Estimates for ideal, clean interfaces

Q: What does surrogate r2SCAN+rVV10 give for P63/mmc Ru(10-10) on I4/mmm OsAl2(001) (remark: this method failed a lab check: work of separation)?
A: The work per unit area to separate the interface into two free surfaces is 4.36 J/m².

Q: What does surrogate r2SCAN+rVV10 give for Pm-3m TlCl(100) on P63/mmc LaSeF(10-10)?
A: The work per unit area to separate the interface into two free surfaces is 0.29 J/m².

Q: What does surrogate r2SCAN+rVV10 give for Sn(100) on La-ended La2SiO5(010) (X1 oxyorthosilicate structure) (remark: this method failed a lab check: a work of adhesion's change between two substrates)?
A: The reversible work per unit area to separate the interface into two free surfaces is 0.71 J/m².

Task: estimate the surrogate r2SCAN+rVV10 result for tetragonal ZrO2(100) on top of NaAlF4(010).
Answer: work per unit area to separate the interface into two free surfaces 1.31 J/m²

Q: What does surrogate r2SCAN+rVV10 give for P4/mmm FePd(101) on R-3m KNdTe2(10-11) (remark: this method failed a lab check: work of separation)?
A: The work per unit area to separate the interface into two free surfaces is 0.94 J/m².

Q: What does surrogate r2SCAN+rVV10 give for Fm-3m HfB12(100) on Fd-3m TiW(100) [bcc (100)]?
A: The work per unit area to separate the interface into two free surfaces is 5.84 J/m².

Q: What does surrogate r2SCAN+rVV10 give for I4/mcm Ta2Ni(211) on Im-3m Nb(110)?
A: The work per unit area to separate the interface into two free surfaces is 4.62 J/m².

Q: What does surrogate r2SCAN+rVV10 give for CdCN2(01-12) on top of SrMg2As2(10-11)?
A: The work per unit area to separate the interface into two free surfaces is 0.8 J/m².

Q: What does surrogate r2SCAN+rVV10 give for TiSe2(0001) on top of V6C5(0001)?
A: The work per unit area to separate the interface into two free surfaces is 0.72 J/m².

Q: What does surrogate r2SCAN+rVV10 give for Al(111) on TiAl-ended Ti3AlN(111) (antiperovskite structure) (remark: this method has passed no lab check, and failed one on pairs that react)?
A: The reversible work per unit area to separate the interface into two free surfaces is 3.16 J/m².

Task: estimate the surrogate r2SCAN+rVV10 result for BaTe(100) on top of ZnAl2Se4(001).
Answer: work per unit area to separate the interface into two free surfaces 0.67 J/m²

Q: What does surrogate r2SCAN+rVV10 give for Pd(001) bonded to Li-terminated LiAlO2(101) (remark: this method failed a lab check: a work of adhesion's change between two substrates)?
A: The reversible work per unit area to separate the interface into two free surfaces is 0.85 J/m².